Estimated by a model fitted to DFT

tetragonal Nb5Si3 (100) grown on cubic Nb3Al2C (100)
functional: ML-estimated r2SCAN+rVV10
interfacial work of separation: 3.9 J/m^2